formula  symmetry  system  theory  result
Mn5Ir3Pd4  P4/mmm, no. 123  -  ML-DFT (r2SCAN)  min. plasma freq. 2.37 eV
K2SiO3  Cmce, no. 64  -  ML-r2SCAN shifted to the HSE06 gap  n (E ∥ c, λ = 589 nm) 1.57
AlNbW4  C2/m, no. 12  -  ML-DFT (r2SCAN)  elastic stiffness constant C33 414 GPa
Pd3Sn2Bi  Pmmm, no. 47  -  ML-DFT (r2SCAN)  Fermi-level density of states g(EF) in the presence of SOC 0.411 per eV per atom
Ti2Nb6AlRh6W  P3m1, no. 156  -  ML-DFT (r2SCAN)  (ρλ)_max (worst transport axis) 28.8 ×10⁻¹⁶ Ω m²
Zr2Ga3C4  P6_3/mmc, no. 194  (11-20) surface  ML-DFT (r2SCAN)  directionally averaged tensile surface stress 1.03 N/m
GdCl  I4/mmm, no. 139  -  ML-DFT (r2SCAN)  E(lowest non-FM order) − E(FM) -18 meV per magnetic atom
HfCuIn  P6_3/mmc, no. 194  -  ML-DFT (r2SCAN)  cohesive energy of the solid 4.38 eV/atom